Surrogate-model predictions

When a complex of a Li dopant on an Al site and a Sb dopant on an Al site (LiAl–SbAl) in alpha-Al2O3 (R-3c, no. 167) is calculated with ML-HSE06 hybrid DFT, the binding energy (positive if they attract) (Li_Al(-2) + Sb_Al(0) → Li_Al–Sb_Al(-2)) is 0.33 eV.

When a complex of a F dopant on a N site and a Re dopant on a Ga site (FN–ReGa) in Ga1 N1 is calculated with ML-predicted HSE06 hybrid DFT, the binding energy (positive if they attract) (F_N(0) + Re_Ga(+1) → F_N–Re_Ga(+1)) is 1.35 eV.

We ran surrogate HSE06 hybrid DFT on a complex of a Zr dopant on a Si site and a N interstitial (Zr_{Si}–N_{i}) in quartz (SiO2) (P3_221, no. 154) and found that its binding energy (positive if they attract) (Zr_Si(0) + N_i(+2) → Zr_Si–N_i(+2)) is 0.59 eV.

We ran ML-HSE06 hybrid DFT on Ti on Hf's site next to interstitial vanadium (V, which isn't a vacancy) in monoclinic HfO2 (P21/c) and found that its binding energy (positive if they attract) (Ti_Hf(0) + vanadium_i(+1) → Ti_Hf–vanadium_i(+1)) is 0.76 eV.

When a complex of a C dopant on a N site and a Na dopant on an Al site (CN–NaAl) in Al1 N1 is calculated with surrogate HSE06 hybrid DFT, the binding energy (positive if they attract) (C_N(0) + Na_Al(-2) → C_N–Na_Al(-2)) is 0.69 eV.

When Ge on Ga's site next to In on Ga's site in zinc-blende GaAs (F-43m) is calculated with ML-predicted HSE06 hybrid DFT, the binding energy (positive if they attract) (Ge_Ga(+1) + In_Ga(0) → Ge_Ga–In_Ga(+1)) is 0 eV.

We ran ML-predicted HSE06 hybrid DFT on a complex of a Li dopant on a Zr site and a Ti dopant on a Zr site (LiZr–TiZr) in monoclinic ZrO2 and found that its binding energy (positive if they attract) (between neutral defects) is 0.34 eV.

We ran ML-HSE06 hybrid DFT on a complex of a B dopant on a Si site and a F dopant on a C site (BSi–FC) in 4H-SiC and found that its binding energy (positive if they attract) (B_Si(-1) + F_C(+2) → B_Si–F_C(+1)) is 2.53 eV.

When a complex of substitutional Cl and substitutional O (ClC–OC) in cubic diamond (C) is calculated with surrogate HSE06 hybrid DFT, the binding energy (positive if they attract) (between neutral defects) is 6.05 eV.

We ran estimated HSE06 hybrid DFT on Cl on O's site next to Ti on In's site in bixbyite In2O3 (Ia-3) and found that its binding energy (positive if they attract) (Cl_O(+1) + Ti_In(+1) → Cl_O–Ti_In(+2)) is -0.38 eV.

We ran ML-predicted HSE06 hybrid DFT on a complex of a C dopant on a N site and an In dopant on a B site (CN–InB) in h-BN and found that its binding energy (positive if they attract) (C_N(-1) + In_B(0) → C_N–In_B(-1)) is 0.41 eV.

We ran surrogate HSE06 hybrid DFT on a complex of a Mn dopant on a Zr site and a Co interstitial (Mn_{Zr}–Co_{i}) in zircon-type ZrSiO4 and found that its binding energy (positive if they attract) (Mn_Zr(-2) + Co_i(0) → Mn_Zr–Co_i(-2)) is 0.97 eV.

We ran estimated HSE06 hybrid DFT on Zr on Mg's site next to interstitial Li in MgO (Fm-3m) and found that its binding energy (positive if they attract) (between neutral defects) is 0.56 eV.

When La on B's site next to Mg on B's site in cubic BAs (F-43m) is calculated with ML-estimated HSE06 hybrid DFT, the binding energy (positive if they attract) (La_B(0) + Mg_B(-1) + 2 h⁺ → La_B–Mg_B(+1)) is 0.36 eV.

We ran ML-HSE06 hybrid DFT on a complex of substitutional B and substitutional Be (BGe–BeGe) in Ge and found that its binding energy (positive if they attract) (Fermi level at mid-gap) is -0.87 eV.

When Cl on N's site next to N on Si's site in Si2N2O (Cmc21) is calculated with estimated HSE06 hybrid DFT, the binding energy (positive if they attract) (Cl_N(0) + N_Si(-1) → Cl_N–N_Si(-1)) is 4.23 eV.